Approximate values from a learned model for materials that may not exist:

Crystal  Space group  System  Method  Remark  Result
amorphous iron-boron-tellurium (79 at.% Fe, 13 at.% B and 8 at.% Te)  -  -  ML-DFT (r2SCAN)  a learned potential made the glass; the modulus is about 15% above a fully relaxed glass's  Young's modulus 125 GPa
amorphous iron-zirconium-tungsten (84 at.% Fe, 10 at.% Zr and 6 at.% W)  -  -  ML-DFT (r2SCAN)  a learned potential made the glass  density ρ 8.41 g/cm³
Br1 I3 Mg4 Rb8 S1 Se11 Y4  Pm, No. 6  -  ML-DFT (r2SCAN)  -  B0 27.0 GPa
Mn1 O8 Pt3  R3̄m, No. 166  -  ML-DFT (r2SCAN)  -  effective mass of a hole (m*h) 4.7 m_e
VRh/BeTe(110) stack  -  -  ML-DFT (r2SCAN)  -  interfacial energy 0.78 J/m^2
Ge1 Mg2 O8 Rh1 Ta1  C2, No. 5  (100) surface  ML-DFT (r2SCAN)  -  ionization potential 5.04 eV
Ag5 Cl7  P1̄, No. 2  -  ML-hybrid DFT (HSE06)  -  predicted energy gap 0.00 eV
TiAl(101) on Pd2Si(0001) (Fe2P structure)  -  -  ML-r²SCAN+rVV10  this method failed a lab check  interfacial work of separation 3.26 J/m^2
amorphous Al₁₈.₆Ti₁₀.₆Si₇.₃O₆₃.₆  -  -  ML-DFT (r2SCAN)  a learned potential made the glass  predicted Eg including tail states 3.10 eV
Rh2Ge on AlGaN2(10-10)  -  -  ML-r²SCAN with HSE06 band edges  this method failed a lab check  n-type barrier height 2.13 eV
Cu2 Mg4 Sr1  P4₂/mnm, No. 136  (301) surface  ML-DFT (PBEsol)  -  work function Φ 3.32 eV
Cu(111)/1L α-In₂Se₃ (tetrahedral In down) junction  -  -  ML-r²SCAN+rVV10 with HSE06 band edges  this method failed a lab check  n-type barrier height 0.28 eV
Mn₅Ge₃(0001)/ZnSiO₃(010) interface  -  -  ML-r²SCAN+rVV10 with HSE06 band edges  this method failed a lab check  n-type barrier height 1.58 eV
Mn1 O6 Pb2 Ti1  R3, No. 146  -  ML-r²SCAN+U  without LO-TO splitting  highest-frequency Γ mode without LO–TO splitting 705 cm⁻¹
Cl1 I4 Na1 O4 Pu2  Cc, No. 9  -  ML-r²SCAN+rVV10  -  predicted energy gap 0.15 eV
RaH2SiP4O14  P-1  O migration by the vacancy mechanism, charge: -2, path: the easiest  ML-r²SCAN on a learned potential's paths  -  activation barrier for hopping 0.98 eV
W/3C-SiC(100) stack  -  -  ML-r²SCAN with HSE06 band edges  this method failed a lab check  n-type barrier height 0.53 eV
Au1 Bi1 Pb2 S5 Sr1  Cm, No. 8  Mn_Pb, growth conditions giving the lowest defect formation energy  ML-r²SCAN with HSE06 band edges  further charges may be stable  ΔHf (EF = E_VBM + Eg/2) 0.52 eV
Ba2Ni6As5  I4/mmm  -  ML-DFT (r2SCAN)  -  heat of formation -0.63 eV atom⁻¹
Br8 Cl4 Li3 Rb9  P1, No. 1  -  ML-r²SCAN+rVV10  -  B0 15.9 GPa
Co1 Hf2 O5  P6₃/mmc, No. 194  (0001) surface, from the bulk band edges  ML-hybrid DFT (HSE06)  -  ionization potential 6.38 eV
Cu(111)/ScTaO₄(010) stack  -  -  ML-r²SCAN+rVV10  this method failed a lab check  interfacial work of separation 0.86 J/m^2
LaMg2O4  C2/c  -  ML-DFT (r2SCAN)  -  predicted energy gap 2.97 eV
La2TiO5  P4332  (110) surface, from the bulk band edges  ML-r²SCAN+U  -  ionization potential 5.65 eV